Surrogate-model predictions

With ML-predicted HSE06 hybrid DFT, we obtain for carbon at the silicon position paired with a lithium interstitial defect (C_Si–Li_i) in α-quartz SiO2 (space group P3221, trigonal) (remark: shallow levels aren't counted) a transition level ε(+1/+2) measured from the VBM of 0.06 eV. With surrogate HSE06 hybrid DFT, we obtain for substitutional oxygen paired with a cobalt interstitial defect (O_Si–Co_i) in c-Si (remark: shallow levels aren't counted) a transition level ε(-1/0) measured from the VBM of 0.98 eV. With surrogate HSE06 hybrid DFT, we obtain for germanium at the beryllium position paired with rhenium at the beryllium position (GeBe–ReBe) in wurtzite BeO (remark: shallow levels aren't counted) a transition level ε(-4/-3) measured from the VBM of 9.32 eV. With ML-HSE06 hybrid DFT, we obtain for tungsten at the aluminum position paired with zinc at the aluminum position (WAl–ZnAl) in wurtzite AlN (space group P63mc, hexagonal) (remark: shallow levels aren't counted) a transition level ε(-2/-1) measured from the VBM of 5.42 eV. With surrogate HSE06 hybrid DFT, we obtain for Al on Ga's site next to interstitial Cu in zinc-blende GaAs (space group F-43m) (remark: shallow levels aren't counted) a transition level ε(-1/+1) measured from the VBM of 1.33 eV. Calculations on iron at the titanium position paired with selenium at the oxygen position (FeTi–SeO) in rutile TiO2 (space group P42/mnm, tetragonal) with ML-predicted HSE06 hybrid DFT (remark: shallow levels aren't counted) yield a transition level ε(+2/+4) measured from the VBM of 0.82 eV. Calculations on niobium at the hafnium position paired with a manganese interstitial defect (Nb_Hf–Mn_i) in HfO2 (space group Pca21, orthorhombic) with ML-predicted HSE06 hybrid DFT (remark: shallow levels aren't counted) yield a transition level ε(-6/-4) measured from the VBM of 5.96 eV. Calculations on fluorine at the oxygen position paired with sodium at the aluminum position (FO–NaAl) in sapphire (Al2O3) with estimated HSE06 hybrid DFT (remark: shallow levels aren't counted) yield a transition level ε(0/+1) measured from the VBM of 0.87 eV. Calculations on calcium at the indium position paired with potassium at the indium position (CaIn–KIn) in InGaZnO4 (space group P2/m, monoclinic) (an ordered alloy) with estimated HSE06 hybrid DFT (remark: shallow levels aren't counted) yield a transition level ε(-3/-2) measured from the VBM of 1.6 eV. With ML-HSE06 hybrid DFT, we obtain for a fluorine interstitial defect paired with a lithium interstitial defect (F_i–Li_i) in monoclinic ZrO2 (space group P21/c, monoclinic) (remark: shallow levels aren't counted) a transition level ε(0/+1) measured from the VBM of 1.08 eV. With estimated HSE06 hybrid DFT, we obtain for Zr on In's site next to interstitial Fe in bixbyite In2O3 (space group Ia-3) (remark: shallow levels aren't counted) a transition level ε(+1/+2) measured from the VBM of 2.14 eV. With ML-HSE06 hybrid DFT, we obtain for Ag on Mo's site next to Si on S's site in 2H-MoS2 (space group P63/mmc) (remark: shallow levels aren't counted) a transition level ε(-1/0) measured from the VBM of 0.57 eV. Calculations on a gallium antisite on the antimony site paired with nitrogen at the antimony position (GaSb–NSb) in GaSb-I with estimated HSE06 hybrid DFT (remark: shallow levels aren't counted) yield a transition level ε(-2/-1) measured from the VBM of 0.27 eV. Calculations on nitrogen at the oxygen position paired with a fluorine interstitial defect (N_O–F_i) in rock-salt MgO with ML-HSE06 hybrid DFT (remark: shallow levels aren't counted) yield a transition level ε(+2/+3) measured from the VBM of 0.45 eV. With ML-predicted HSE06 hybrid DFT, we obtain for copper at the aluminum position paired with a potassium interstitial defect (Cu_Al–K_i) in zinc-blende AlAs (space group F-43m, cubic) (remark: shallow levels aren't counted) a transition level ε(0/+1) measured from the VBM of 0.07 eV. With ML-HSE06 hybrid DFT, we obtain for phosphorus at the tungsten position paired with scandium at the tungsten position (PW–ScW) in 2H-WSe2 (remark: shallow levels aren't counted) a transition level ε(-2/-1) measured from the VBM of 0.95 eV.